ML estimates for materials that may not exist:

formula & space group & method & remark & result \\
\hline
Sr2Ag2US6 & C2/m & ML-HSE & - & estimated band gap 1.48 eV \\
molybdenum disilicide (110)/ML tungsten disulfide contact & - & ML-r²SCAN+rVV10 with HSE06 band edges & this method failed a lab check & electron barrier 0.47 eV \\
iron(110)/ML WSi$_{2}$N$_{4}$ contact & - & ML-r²SCAN+rVV10 & - & unrelaxed work of separation 0.44 J/m² \\
glassy lanthanum aluminum oxide (La$_{0.71}$Al$_{0.29}$O$_{1.5}$) & - & an ML model of a learned potential & - & density 5.37 g/cm³ \\
Br14 I2 Se3 Zr3 & No. 15 & ML-HSE & - & estimated band gap 2.42 eV \\
Al$_{0.5625}$Ga$_{0.4375}$As$_{0.9375}$Sb$_{0.0625}$/In$_{0.375}$Al$_{0.625}$As interface, pseudomorphic on GaAs(001) & - & ML-HSE06 with spin–orbit coupling & this method failed a lab check & electron barrier from the first layer into the second -0.11 eV \\
(001) Mn1 O7 Si2 Sr2 surface & No. 113 & ML-r²SCAN & - & surface energy 1.05 J/m² \\
Br7 Rb1 & No. 2 & ML-HSE & - & estimated band gap 2.51 eV \\
Al2 C1 Fe6 & No. 225 & ML-r²SCAN & - & estimated band gap 0.00 eV \\
LuMo(PO4)3 & P21/c & ML-r²SCAN & - & electron effective mass 4.9 electron masses \\
ordered K$_{0.75}$Na$_{0.25}$Se & No. 71 & ML-r²SCAN & - & electronic permittivity by r2SCAN 3.92 \\
Ba in Ru at 600 K & - & ML-r²SCAN & - & free energy of segregation to grain boundaries -1.92 eV \\